| crystal | functional | remark | n-type Schottky barrier height [eV] |
|---|---|---|---|
| Pb(100)–single-layer InSe interface | ML-r2SCAN+rVV10 with HSE06 band edges | this method failed a lab check | 0.14 |
| Pt3Sn(111)–single-layer WSi2N4 interface | ML-r2SCAN+rVV10 with HSE06 band edges | this method failed a lab check | 1.56 |
| monolayer SnS on RhTe2 | ML-r2SCAN+rVV10 with HSE06 band edges | this method failed a lab check | 1.53 |
| Os(10-10)–single-layer WSi2N4 interface | ML-r2SCAN+rVV10 with HSE06 band edges | this method failed a lab check | 1.12 |
| Hf(10-10)–single-layer MoS2 interface | ML-r2SCAN+rVV10 with HSE06 band edges | this method failed a lab check | 0.98 |
| As(0001)–single-layer Sb2Te3 interface | ML-r2SCAN+rVV10 with HSE06 band edges | this method failed a lab check | -0.11 |
| CoSi2(110)–single-layer MoSSe (Se side down) interface | ML-r2SCAN+rVV10 with HSE06 band edges | this method failed a lab check | 0.82 |
| monolayer MoS2 on RhTe2 | ML-r2SCAN+rVV10 with HSE06 band edges | this method failed a lab check | 0.81 |